{"compound": "ordered AlSb₀.₁₂₅P₀.₈₇₅", "space_group": "F4̄3m", "system": "(210) surface plane, from the bulk band edges", "method": "ML-DFT-HSE06", "IP [eV]": 5.73}
{"compound": "Sc₂CoBO₆", "space_group": "C2", "system": "(101̄) surface plane, from the bulk band edges", "method": "ML-DFT-r2SCAN", "IP [eV]": 6.37}
{"compound": "Li₂Ag₂SnPoBr₁₀", "space_group": "Fm3̄m", "system": "(111) surface plane, from the bulk band edges", "method": "ML-DFT-HSE06", "IP [eV]": 6.41}
{"compound": "ThMnSbN", "space_group": "P4/nmm", "system": "(111) surface plane, from the bulk band edges", "method": "ML-DFT-HSE06", "IP [eV]": 4.05}
{"compound": "magnesium titanium manganese oxide (MgTi₄MnO₉)", "space_group": "P1̄", "system": "(101) surface plane, from the bulk band edges", "method": "ML-DFT-HSE06", "IP [eV]": 4.35}
{"compound": "Hf2N2S", "space_group": "P1", "system": "(101) surface, from the bulk band edges", "method": "ML-DFT-r2SCAN", "IP [eV]": 5.46}
{"compound": "rubidium thorium fluoride (Rb₂ThF₆)", "space_group": "P321", "system": "(101̄0) surface plane, from the bulk band edges", "method": "ML-DFT-HSE06", "IP [eV]": 8.65}
{"compound": "Tb₂Gd₂ThSnO₁₀", "space_group": "P4₂/mmc", "system": "(103) surface plane, from the bulk band edges", "method": "ML-DFT-r2SCAN", "remark": "4f levels left out", "IP [eV]": 5.72}
{"compound": "Sb2SiF6", "space_group": "Fmmm", "system": "(001) surface, from the bulk band edges", "method": "ML-r²SCAN+rVV10", "IP [eV]": 5.83}
{"compound": "potassium magnesium phosphide (K₄MgP₁₄)", "space_group": "P2/c", "system": "(111̄) surface plane, from the bulk band edges", "method": "ML-r²SCAN+rVV10", "IP [eV]": 4.36}
{"compound": "Li2NiV2O7", "space_group": "P-421m", "system": "(100) surface, from the bulk band edges", "method": "ML-DFT-r2SCAN", "IP [eV]": 6.72}
{"compound": "Ba₂Cu(OLi)₆", "space_group": "Pcca", "system": "(121) surface plane, from the bulk band edges", "method": "ML-DFT-r2SCAN", "IP [eV]": 3.61}
{"compound": "AlNiO₂(O₂)", "space_group": "P1̄", "system": "(110) surface plane, from the bulk band edges", "method": "ML-DFT-HSE06", "IP [eV]": 7.84}
{"compound": "zinc iron fluoride (ZnFe₂F₆)", "space_group": "P4₂nm", "system": "(100) surface plane, from the bulk band edges", "method": "ML-r²SCAN+U", "IP [eV]": 6.15}
{"compound": "ScAl2P3", "space_group": "Cmc21", "system": "(110) surface, from the bulk band edges", "method": "ML-DFT-HSE06", "IP [eV]": 5.83}
{"compound": "Ba₄B₂ON₄", "space_group": "Cmce", "system": "(203) surface plane, from the bulk band edges", "method": "ML-DFT-r2SCAN", "IP [eV]": 2.78}
{"compound": "iron nickel oxide (FeNiO₂)", "space_group": "C2/m", "system": "(100) surface plane, from the bulk band edges", "method": "ML-r²SCAN+U", "IP [eV]": 4.53}
{"compound": "SbSnBSe₄", "space_group": "P2₁", "system": "(101̄) surface plane, from the bulk band edges", "method": "ML-DFT-HSE06", "IP [eV]": 5.37}
{"compound": "CaS", "space_group": "R3m", "system": "(01-11) surface, from the bulk band edges", "method": "ML-DFT-HSE06", "IP [eV]": 5.34}
{"compound": "AgGa5S8", "space_group": "F-43m", "system": "(110) surface, from the bulk band edges", "method": "ML-DFT-HSE06", "IP [eV]": 6.24}
{"compound": "cesium samarium barium telluride (CsSmBaTe₃)", "space_group": "Cmcm", "system": "(010) surface plane, from the bulk band edges", "method": "ML-r²SCAN+rVV10", "remark": "4f levels left out", "IP [eV]": 2.98}
{"compound": "iseite (Mn₂Mo₃O₈)", "system": "(202̄1) surface plane, from the bulk band edges", "method": "ML-r²SCAN+U", "IP [eV]": 5.80}
{"compound": "ordered Mg₀.₆Hg₀.₄S", "space_group": "I4̄m2", "system": "(1110) surface plane, from the bulk band edges", "method": "ML-DFT-HSE06", "IP [eV]": 6.48}
{"compound": "barium gallium oxide (BaGa₄O₇)", "space_group": "Pmn2₁", "system": "(100) surface plane, from the bulk band edges", "method": "ML-DFT-HSE06", "IP [eV]": 7.19}
{"compound": "Ca2Y2O5", "space_group": "P-3m1", "system": "(01-11) surface, from the bulk band edges", "method": "ML-DFT-HSE06", "IP [eV]": 5.50}
{"compound": "Sr3Se2S", "space_group": "Immm", "system": "(010) surface, from the bulk band edges", "method": "ML-DFT-HSE06", "IP [eV]": 5.04}
{"compound": "CdGa₂SiN₄", "space_group": "I4̄2m", "system": "(112) surface plane, from the bulk band edges", "method": "ML-DFT-HSE06", "IP [eV]": 6.37}
{"compound": "magnesium cadmium phosphide (Mg₂CdP₂)", "space_group": "I4̄2d", "system": "(116) surface plane, from the bulk band edges", "method": "ML-DFT-HSE06", "IP [eV]": 5.08}
{"compound": "CaSnTeO₆", "space_group": "P312", "system": "(112̄0) surface plane, from the bulk band edges", "method": "ML-DFT-HSE06", "IP [eV]": 8.96}
{"compound": "α-Zn₃V₂O₈", "system": "(010) surface plane, from the bulk band edges", "method": "ML-DFT-r2SCAN", "IP [eV]": 7.94}
{"compound": "CsBiSiS4", "space_group": "P21/c", "system": "(001) surface, from the bulk band edges", "method": "ML-DFT-HSE06", "IP [eV]": 4.45}
{"compound": "Cu2Be2GeO5", "space_group": "P21/m", "system": "(10-1) surface, from the bulk band edges", "method": "ML-DFT-HSE06", "IP [eV]": 5.63}